Rough figures, taken from calculations and perturbed at random.

System: boron-vacancy-assisted migration of boron-site aluminum in zinc-blende boron arsenide (-3 charge state) (remark: The r2SCAN search in 216 sites also met a path whose top is at only about 3.4 eV); functional: approximate r²SCAN; migration barrier (in all three dimensions): about 3.91 eV.
If approximate HSE is used for interstitial aluminum (Al_i) diffusion in hexagonal boron nitride (+1 charge state), the resulting migration barrier (within the (0 0 1) plane) is 0.4 eV.
Turning to interstitial nitrogen (N_i) diffusion in zinc-blende gallium antimonide (-1 charge state) (remark: r2SCAN's barrier changed by -0.35 eV from the smaller supercell to the larger, so it may not be converged in the cell's size; The final single points moved r2SCAN's barrier by +0.31 eV, so it depends on the k-points, or on which electronic state a run finds), the approximate HSE migration barrier (in all three dimensions) amounts to 1.20 eV.
We report the approximate r²SCAN migration barrier (in all three dimensions) for aluminum-vacancy-assisted migration of aluminum-site iron in corundum alumina (-3 charge state, unpaired electrons: 5) (remark: 1 of the search's elastic bands or relaxations gave no result, which could hide a lower path) as 2.36 eV.
[approximate r²SCAN] The migration barrier (in all three dimensions) for interstitial sulfur (S_i) diffusion in wurtzite aluminum nitride (neutral) is about 1.95 eV.
For F migration by the vacancy mechanism in ZnO (P63mc, wurtzite, on O's site, paired with a vacancy of O, charge +3) (remark: The guest and the vacancy have formal charges of one sign, so they may repel, and be kept together only by the definition; The lowest form's or the saddle's largest moves, in the smaller cell and then in HSE06, add up to over 0.8 Å, so HSE06's value is less sure), the migration barrier (within the (0 0 1) plane) at the approximate r²SCAN level of theory is about 1.5 eV.
The table lists the approximate r²SCAN migration barrier (within the (0 0 1) plane) for Si migration by the vacancy mechanism in AlN (P63mc, wurtzite, on Al's site, paired with a vacancy of Al, charge -2) as 3.26 eV.
For interstitial boron (B_i) diffusion in bixbyite yttrium oxide (+3 charge state), the migration barrier (in all three dimensions) at the approximate HSE level of theory is 2.2 eV.
For cadmium-vacancy-assisted migration of cadmium-site aluminum in zinc-blende cadmium telluride (-1 charge state), approximate r²SCAN gives the migration barrier (in all three dimensions) as 1.9 eV.
Here the migration barrier (along [0 0 1]) for interstitial helium (He_i) diffusion in rutile titanium dioxide (neutral) is given by approximate HSE as about 0.22 eV.
The approximate r²SCAN prediction for the migration barrier (along [0 1 0]) of interstitial fluorine (F_i) diffusion in ordered crystalline IGZO (-1 charge state) is 0.5 eV.
In approximate HSE, the migration barrier (in all three dimensions) associated with silicon-vacancy-assisted migration of silicon-site boron in diamond-cubic silicon (-1 charge state, unpaired electrons: 2) is about 2.1 eV.
For interstitial palladium (Pd_i) diffusion in 3C-silicon carbide (neutral), the approximate r²SCAN migration barrier (in all three dimensions) is about 1.57 eV.
